Machine-learning estimates, not calculations

{"formula": "cubic Ca(100) on a L12 ScRh3(100) substrate", "xc": "ML-r²SCAN+rVV10", "work of separation [J/m²]": 3.08}
{"formula": "bcc Ta(100) on a scheelite-type SrZnF4(001) substrate", "xc": "ML-r²SCAN+rVV10", "remark": "this method failed a lab check: work of separation", "work of separation [J/m²]": 1.69}
{"formula": "Fm-3m NaBr(110) on Pnma LaScO3(001)", "xc": "ML-r²SCAN+rVV10", "work of separation [J/m²]": 0.98}
{"formula": "hexagonal Ti2GaC(0001) on a rhombohedral Ti2O3(0001) substrate", "xc": "ML-r²SCAN+rVV10", "work of separation [J/m²]": 3.43}
{"formula": "trigonal MgCl2(0001) on a trigonal CuScS2(11-20) substrate", "xc": "ML-r²SCAN+rVV10", "work of separation [J/m²]": 0.25}
{"formula": "rock-salt TbAs(100) on a C15 YRh2(100) substrate", "xc": "ML-r²SCAN+rVV10", "work of separation [J/m²]": 2.37}
{"formula": "P6222 NbGe2(0001) on I222 Ag2BaSnSe4(010)", "xc": "ML-r²SCAN+rVV10", "remark": "this method failed a lab check: work of separation", "work of separation [J/m²]": 1.14}
{"formula": "rhombohedral BaTiO3(11-20) on a cubic InP(100) substrate", "xc": "ML-r²SCAN+rVV10", "work of separation [J/m²]": 0.79}
{"formula": "β-Ta2N(10-10) on a rhombohedral GeSb2Te4(0001) substrate", "xc": "ML-r²SCAN+rVV10", "remark": "this method failed a lab check: work of separation", "work of separation [J/m²]": 1.83}
{"formula": "interface between Fe(110) and MgO(110) (rock salt type)", "xc": "ML-r²SCAN+rVV10", "remark": "this method failed a lab check: a work of adhesion's change between two substrates", "work of separation [J/m²]": 2.11}
{"formula": "Ibam Ti6Ge5(110) on Pm-3m MgAu(110)", "xc": "ML-r²SCAN+rVV10", "work of separation [J/m²]": 2.22}
{"formula": "bcc W(111) on a tetragonal Ga2Te5(101) substrate", "xc": "ML-r²SCAN+rVV10", "remark": "this method failed a lab check: work of separation", "work of separation [J/m²]": 2.9}
{"formula": "cubic LaRh2(110) on a rock-salt KH(100) substrate", "xc": "ML-r²SCAN+rVV10", "remark": "this method failed a lab check: work of separation", "work of separation [J/m²]": 1.31}
{"formula": "γ′-Cu3Al(021) on an orthorhombic Pt2Ge3(100) substrate", "xc": "ML-r²SCAN+rVV10", "work of separation [J/m²]": 2.7}
{"formula": "tetragonal K2PdCl4(100) on a cubic ZnSe(111)A substrate", "xc": "ML-r²SCAN+rVV10", "work of separation [J/m²]": 0.26}
{"formula": "Pm-3m ErMg(111) on I4/mmm Ca4As2O(101)", "xc": "ML-r²SCAN+rVV10", "remark": "this method failed a lab check: work of separation", "work of separation [J/m²]": 1.41}
{"formula": "cubic CoSi2(110) on a rock-salt NaI(110) substrate", "xc": "ML-r²SCAN+rVV10", "remark": "this method failed a lab check: work of separation", "work of separation [J/m²]": 0.57}
{"formula": "cubic LaSn3(110) on a cubic ZrRu(110) substrate", "xc": "ML-r²SCAN+rVV10", "work of separation [J/m²]": 3}
{"formula": "tetragonal RbAlF4(100) on a tetragonal RbN3(101) substrate", "xc": "ML-r²SCAN+rVV10", "work of separation [J/m²]": 0.56}
{"formula": "P-6m2 MoP(10-10) on Fm-3m Pt(111)", "xc": "ML-r²SCAN+rVV10", "work of separation [J/m²]": 3.97}
{"formula": "orthorhombic IrSi(011) on a WC-type ZrTe(10-11) substrate", "xc": "ML-r²SCAN+rVV10", "work of separation [J/m²]": 2.85}
{"formula": "tetragonal Hf3Ge2(110) on a fcc Ni(110) substrate", "xc": "ML-r²SCAN+rVV10", "work of separation [J/m²]": 4.56}
{"formula": "P-4m2 InGaAs2(100) [zincblende (110)] on Fm-3m LiH(100)", "xc": "ML-r²SCAN+rVV10", "work of separation [J/m²]": 0.35}
{"formula": "fcc Rh(100) on a tetragonal Zr3Te(100) substrate", "xc": "ML-r²SCAN+rVV10", "work of separation [J/m²]": 4.26}
{"formula": "tetragonal NbP(101) on a tetragonal Ni2B(101) substrate", "xc": "ML-r²SCAN+rVV10", "work of separation [J/m²]": 3.76}
{"formula": "hexagonal WSe2(0001) on a cubic AlP(100) substrate", "xc": "ML-r²SCAN+rVV10", "work of separation [J/m²]": 0.36}
{"formula": "P4/mbm RbAlF4(001) on Fm-3m Li2Se(111)", "xc": "ML-r²SCAN+rVV10", "work of separation [J/m²]": 0.18}
{"formula": "hexagonal Hf(10-10) on a zinc-blende ZnTe(100) substrate", "xc": "ML-r²SCAN+rVV10", "remark": "this method failed a lab check: work of separation", "work of separation [J/m²]": 1.97}
{"formula": "cubic NbC(100) on a tetragonal MoSi2(110) substrate", "xc": "ML-r²SCAN+rVV10", "work of separation [J/m²]": 2.53}
{"formula": "Fm-3m Cu(110) on C2/c SrAl4O7(110)", "xc": "ML-r²SCAN+rVV10", "remark": "this method failed a lab check: work of separation", "work of separation [J/m²]": 1.45}
{"formula": "Pm-3m LaB6(111) on P63/mmc MgMoN2(0001)", "xc": "ML-r²SCAN+rVV10", "remark": "this method failed a lab check: work of separation", "work of separation [J/m²]": 1.93}
{"formula": "body-centered tetragonal In(110) on a tetragonal Th2N2Te(103) substrate", "xc": "ML-r²SCAN+rVV10", "remark": "this method failed a lab check: work of separation", "work of separation [J/m²]": 0.79}